Formula  Symmetry  Case  Functional  Result
Zr2Pt  I4/mcm  (332) face  ML-DFT-PBEsol  γ_surf 1.99 J/m^2
LiGa4PbAs3  P-43m  neutral Li vacancy, Li-rich  ML-DFT (r2SCAN)  formation energy 1.15 eV